Quick answer: potassium niobium selenide (K4Nb2Se11) has a room-temperature ML-estimated band gap of 1.83 eV.

Yes — the room-temperature ML-estimated fundamental gap of Ce2ErB6Fe3S18 is 1.84 electron volts.

The ML-estimated energy gap associated with Al2Te0.5S0.5O6 is 5.70 eV.

The ML-estimated band gap of As2CdSi0.8Sn0.2 is roughly 1.01 eV.

The standard ML-estimated E_g of Ag2YHoO4 is 3.6 eV.

Cr2ZnH4O9? ML-estimated bandgap is 2.9 eV.

fwiw the ML-estimated band gap energy of Sr4Ga4SnSe12 is 2.3 eV

The ML-estimated band gap of copper titanium tin sulfide (CuTi0.7Sn1.3S4) takes the value 0.41 electron volts.

As a reference point, indium gallium telluride (In0.3Ga0.7Te) has an ML-estimated fundamental band gap of 0.81 electron volts.

The ML-estimated band gap of H2MoO2.4S1.6 (room temperature) is 2.56 eV.

The ML-estimated band gap of TiSe0.08O1.92 has a value of 2.49 eV.

// Li5GdTi2O8: ML-estimated energy gap is 4.19 eV